1. Be4Mg3F14 (space group P-62m, hexagonal): ML-r²SCAN largest piezoelectric shear constant d 3.8 pC/N
2. Ca6Sb3P (space group P21/c, monoclinic): ML-r²SCAN + spin-orbit coupling valence-band spin splitting Δv 0.00 meV